Surrogate-model predictions for materials that may not exist:

[ML-DFT-r2SCAN] Pt4La4Sr in I4/m, #87: ħω_p = 3.1 eV
[ML-DFT-r2SCAN] MgRhPdGa in F-43m: ħω_p = 5.8 eV
[ML-DFT-r2SCAN] Ni3Co2Fe in P21/m, #11: ħω_p = 6.1 eV
[ML-DFT-r2SCAN] SnAl2Y6 in Immm, #71: ħω_p = 1.4 eV
[ML-DFT-r2SCAN] SnZr2Hf in P4/mmm, #123: ħω_p = 3.8 eV
[ML-DFT-r2SCAN] Rh6Cu13Ca6Sr2 in R-3m, #166: ħω_p = 2.8 eV
[ML-PBEsol, from the Fermi surface] PbRbCs in Cm, #8: mean intraband plasma frequency = 1.4 eV
[ML-DFT-r2SCAN] Nd3CrAs4Pd6Au6 in P312: r2SCAN plasma frequency = 2.8 eV
[ML-DFT-r2SCAN] ZnHg4Sc2 in P4/mmm, #123: ħω_p = 4.7 eV
[ML-DFT-r2SCAN] AlMn3TbBa3 in Pm-3m, #221: ħω_p = 2.2 eV
[ML-DFT-r2SCAN] ZnPtCu2In2Sc2 in P-4m2, #115: ħω_p = 4.5 eV
[ML-DFT-r2SCAN] Ti6ZnSn in P-6m2: ħω_p = 1.8 eV
[ML-r2SCAN+rVV10] Ba6GaN2 in C2/m: ħω_p = 1.5 eV
[ML-DFT-r2SCAN] GaSc4SiS2 in P-6m2, #187: ħω_p = 3.3 eV
[ML-DFT-r2SCAN] Au3Co4Fe in Immm, #71: ħω_p = 5.6 eV
[ML-r2SCAN+rVV10] CoCr2Se6 in C2/m: ħω_p = 2.5 eV
[ML-DFT-r2SCAN] AuFe4Ir in C2/m, #12: ħω_p = 5.2 eV
[ML-DFT-r2SCAN] Ag3Mg3Sc2 in Pm, #6: ħω_p = 3.6 eV
[ML-DFT-r2SCAN] IrRh3Y2 in R-3m, #166: ħω_p = 3.6 eV
[ML-DFT-r2SCAN] Ir4Mg8Ca in P2/c, #13: ħω_p = 3.4 eV
[ML-DFT-r2SCAN] HfNb2AlC2 in P63/mmc: ħω_p = 3.7 eV
[ML-DFT-r2SCAN] In5CoLa in P4/mmm, #123: ħω_p = 4.0 eV
[ML-DFT-r2SCAN] MnCo3Sc2 in R-3m, #166: ħω_p = 3.9 eV
[ML-DFT-r2SCAN] LaMg2GaGe3 in R3: ħω_p = 1.5 eV
[ML-DFT-r2SCAN] SnPdRhTi in C2/m, #12: ħω_p = 2.8 eV
[ML-DFT-r2SCAN] InAl6Ta5 in Immm: ħω_p = 3.8 eV
[ML-DFT-r2SCAN] Cr5B2 in C2/m, #12: ħω_p = 2.1 eV
[ML-DFT-r2SCAN] Sn4NiNa in I4/mcm, #140: ħω_p = 4.3 eV
[ML-DFT-r2SCAN] PtPd6Mg in P4/mmm, #123: ħω_p = 4.9 eV
[ML-DFT-r2SCAN] Sn3ZnAl2 in Imma: ħω_p = 7.8 eV
[ML-DFT-r2SCAN] SnLa2Si2 in P4/mbm, #127: ħω_p = 3.3 eV
[ML-DFT-r2SCAN] ZnCuTiZr in P4mm, #99: ħω_p = 3.2 eV